Crystal & Symmetry & Method & Lowest plasmon [eV] \\
\hline
Rh2In5Al5Zr8 & Cm & ML-r²SCAN & 15 \\
AlZnTa4 & P4/mcc & ML-r²SCAN & 19 \\
SnAgAuSc & Pmmm & ML-r²SCAN & 12 \\
Mn2HfSiC & Cmcm & ML-r²SCAN & 20 \\